Surrogate-model predictions

Crystal	Method	Remark	Work of separation [J/m²]
fluorite-type CoSi$_{2}$ (111)/Ti (0001) interface	ML-r²SCAN+rVV10	this method has passed no lab check, and failed one on pairs that react	4.59
F-43m BN(100) on P42/nmc ZrO2(001)	ML-r²SCAN+rVV10	-	4.45
Hf (10$\bar{1}$1) grown on FeNi$_{3}$ (111)	ML-r²SCAN+rVV10	-	4.45
YGe (010) grown on Ag (111)	ML-r²SCAN+rVV10	-	1.82
Nb$_{3}$Au (111) grown on AuSn (0001)	ML-r²SCAN+rVV10	-	3.52
TaN (11$\bar{2}$0) (P$\bar{6}$m2) grown on Fe (100)	ML-r²SCAN+rVV10	-	4.3
CoPt (001) grown on NiSb (0001)	ML-r²SCAN+rVV10	-	3.46
Mg (0001) grown on YNi$_{2}$ (100)	ML-r²SCAN+rVV10	-	2.21
Fm-3m DyH2(111) on Pm-3m Sc3InN(100)	ML-r²SCAN+rVV10	-	1.66
Y$_{2}$BiO$_{2}$ (103) grown on Ag (111)	ML-r²SCAN+rVV10	-	1.15
P-3m1 SiTe2(0001) on P4/mbm Ta3B2(110)	ML-r²SCAN+rVV10	-	3.03
β-Co (111) grown on TaN (11$\bar{2}$0) (P$\bar{6}$2m)	ML-r²SCAN+rVV10	-	2.95
Pnma Bi2S3(100) on F-43m GaP(110)	ML-r²SCAN+rVV10	-	0.49
TiIr$_{3}$ (111) grown on Zn (0001)	ML-r²SCAN+rVV10	-	3.25
MgI$_{2}$ (0001) grown on HgCdO$_{2}$ (100)	ML-r²SCAN+rVV10	-	0.32
Pm-3m YbPd(110) on I41/a BaWO4(001)	ML-r²SCAN+rVV10	this method failed a lab check: work of separation	0.95
Cr$_{2}$O$_{3}$ (0001) grown on Rb$_{2}$O (111)	ML-r²SCAN+rVV10	-	2.21
P21/m ZrSe3(001) on I-42d AgInTe2(110)	ML-r²SCAN+rVV10	-	0.23
InTe (100) grown on Bi$_{12}$SiO$_{20}$ (100)	ML-r²SCAN+rVV10	this method failed a lab check: work of separation	0.68
Bi$_{4}$O$_{7}$ (010) grown on Li$_{2}$S (111)	ML-r²SCAN+rVV10	-	0.9
P63/mmc Os(0001) on F-43m AlAs(100)	ML-r²SCAN+rVV10	this method failed a lab check: work of separation	3.01
Fm-3m Rh(110) on Fm-3m LaN(100)	ML-r²SCAN+rVV10	this method failed a lab check: work of separation	3.19
ScPt$_{3}$ (100) grown on FeCo (110)	ML-r²SCAN+rVV10	-	3.98
Ag (100) grown on Ta$_{4}$N$_{5}$ (100)	ML-r²SCAN+rVV10	-	1.71